About these data: all values are estimated by a machine-learned model of the named method and are neither calculated nor measured. Some random noise has been added.

As for the (Cu_Ge + Mn_i) complex in diamond-cubic Ge, the pair binding energy for neutral defects (isolated defects minus complex) with estimated HSE06 comes out at about 2.35 eV.
The table lists the estimated HSE06 E_b (neutral defects, positive means attraction) for Hf_Si–C_i in zinc-blende SiGe (alloy in an ordered configuration) as about 1.8 eV.
If you need the E_bind (positive if bound) for neutral pair from neutral constituents for Pd on Ge's site next to interstitial Zr in diamond-cubic Ge (Fd-3m), estimated HSE06 gives 2.4 eV.
The estimated HSE06 data give the binding energy (positive if they attract) (between neutral defects) for Be on Si's site next to interstitial Hf in zinc-blende SiGe (F-43m, an ordered alloy) as 2.4 eV.
Question: For a cluster of one In and one C substituted next to a vacancy in diamond cubic Si, what is the vacancy-dopant cluster binding energy (amount by which the neutral cluster lies below all its isolated neutral parts) in estimated HSE06? Answer: about 2.5 eV.
With exchange and correlation described by estimated HSE06, the complex binding energy (energy released on pairing) for neutral pair from neutral constituents for S on Ge's site next to interstitial H in diamond-cubic Ge (Fd-3m) is 1.83 eV.
If estimated HSE06 is used for N_{Si}-Ca_{Si} in elemental silicon-I, the resulting binding energy (positive if they attract) (between neutral defects) is 3.1 eV.
Here the binding energy E$_{b}$ for neutral pair from neutral constituents (isolated defects minus complex) for interstitial lithium adjacent to interstitial ruthenium in diamond-cubic Ge (#227) is given by estimated HSE06 as 1.00 eV.
What does estimated HSE06 give for the binding energy of the complex (neutral pair from neutral constituents, isolated defects minus complex) of a gallium atom occupying a silicon lattice site complexed with interstitial boron in zinc-blende SiGe (compositionally ordered alloy)? 1.0 eV.
When a pair made of a barium substitutional and an indium substitutional in diamond cubic Si (Fd-3m, No. 227) is treated with estimated HSE06, the binding energy for neutral pair from neutral constituents (positive means attraction) is about 1.10 eV.
Estimated binding energy (neutral defects, positive if bound) for a defect pair of interstitial F and interstitial Li in diamond-cubic germanium (Fd-3m) (estimated HSE06): 1.2 eV.
Within the estimated HSE06 approximation, the binding energy (positive = bound) for neutral defects for Mn on Si's site next to W on Si's site in zinc-blende SiGe (F-43m, an ordered alloy) takes the value 0.2 eV.
Next is the vacancy-dopant cluster Sn2ZnV in diamond-cubic Ge (Fd-3m) (remark: all defects neutral), where estimated HSE06 puts the total cluster binding energy at 2.1 eV.
Checked the estimated HSE06 association energy for neutral defects (positive means attraction) for the W_i–W_i pair in Si (elemental silicon) and got 0.6 eV.
What does estimated HSE06 give for the binding energy (positive if they attract) (between neutral defects) of the C-Sb pair (C_i–Sb_Ge) in diamond-cubic germanium (Fd-3m, cubic)? 0.9 eV.
The estimated HSE06 result for the pair binding energy (neutral pair from neutral constituents, energy released on pairing) of the complex formed by rhenium at the silicon position and niobium at the germanium position (ReSi–NbGe) in zinc-blende Si<sub>0.5</sub>Ge<sub>0.5</sub> (an ordered alloy) is 2.6 eV.
